Values estimated by a neural network (not simulated directly).

Within ML-DFT-r2SCAN, the TiV/amorphous ZrO₂ interface, interfacial oxygen 2 nm⁻² (remark: a learned potential made the glass; this method failed a lab check) is found to have an effective workfunction Φ_eff of 3.7 eV. Within ML-DFT-r2SCAN, the PtTi/amorphous HfO₂ interface, interfacial oxygen 7 nm⁻² (remark: a learned potential made the glass; this method failed a lab check) is found to have an effective workfunction Φ_eff of 4.3 eV. the Hf₃Si/amorphous HfO₂ interface was studied in ML-DFT-r2SCAN (remark: a learned potential made the glass; this method failed a lab check), where its effective workfunction Φ_eff equals 3.5 eV. the largely disordered PtPb/amorphous ZrO₂ interface, interfacial oxygen 4.5 nm⁻² was studied in ML-DFT-r2SCAN (remark: a learned potential made the glass; this method failed a lab check), where its effective workfunction Φ_eff equals 5.1 eV. Within ML-DFT-r2SCAN, the MgZn/amorphous Al₂O₃ interface, interfacial oxygen 4.5 nm⁻² (remark: a learned potential made the glass; this method failed a lab check) is found to have an effective workfunction Φ_eff of 3.6 eV. Within ML-DFT-r2SCAN, the TiW/amorphous HfSiO₄ interface, interfacial oxygen 7 nm⁻² (remark: a learned potential made the glass; this method failed a lab check) is found to have an effective workfunction Φ_eff of 4.3 eV. Within ML-DFT-r2SCAN, the crystalline Ti₃MoN₄/amorphous HfO₂ interface, interfacial oxygen 4.5 nm⁻² (remark: a learned potential made the glass; this method failed a lab check) is found to have an effective workfunction Φ_eff of 5.1 eV. crystalline FeSb on amorphous HfO2 was studied in ML-DFT-r2SCAN (remark: a learned potential made the glass; this method failed a lab check), where its effective workfunction Φ_eff equals 4.6 eV. Within ML-DFT-r2SCAN, the Sn₃Al/amorphous SiO₂ interface (remark: a learned potential made the glass; this method failed a lab check) is found to have an effective workfunction Φ_eff of 4.1 eV. Within ML-DFT-r2SCAN, the Be₃Ir/amorphous ZrO₂ interface, interfacial oxygen 2 nm⁻² (remark: a learned potential made the glass; this method failed a lab check) is found to have an effective workfunction Φ_eff of 3.7 eV. the largely disordered Sr₃Al/amorphous HfSiO₄ interface was studied in ML-DFT-r2SCAN (remark: a learned potential made the glass; this method failed a lab check), where its effective workfunction Φ_eff equals 3.6 eV. Within ML-DFT-r2SCAN, the Cu/amorphous ZrO₂ interface, interfacial oxygen 2 nm⁻² (remark: a learned potential made the glass; this method failed a lab check) is found to have an effective workfunction Φ_eff of 4.5 eV. crystalline MoBeN2 on amorphous HfO2 with 4.5 O/nm² between them was studied in ML-DFT-r2SCAN (remark: a learned potential made the glass; this method failed a lab check), where its effective workfunction Φ_eff equals 4.8 eV. Within ML-DFT-r2SCAN, the Pb₃Zn/amorphous HfO₂ interface (remark: a learned potential made the glass; this method failed a lab check) is found to have an effective workfunction Φ_eff of 4.1 eV. Within ML-DFT-r2SCAN, the Ru₃Ni/amorphous ZrO₂ interface (remark: a learned potential made the glass; this method failed a lab check) is found to have an effective workfunction Φ_eff of 4.5 eV. the largely disordered La/amorphous Al₂O₃ interface was studied in ML-DFT-r2SCAN (remark: a learned potential made the glass; this method failed a lab check), where its effective workfunction Φ_eff equals 3.4 eV.